Machine-learning estimates for materials that may not exist (not first-principles results).

Task: estimate the ML-DFT (r2SCAN) result for Ga2AsP(110) with a VNi2Ga overlayer.
Answer: interface energy 0.76 J/m^2

Q: What does ML-DFT (r2SCAN) give for W5Cr (#65) (remark: without LO-TO splitting)?
A: The ω_max(Γ) is 273 cm^-1.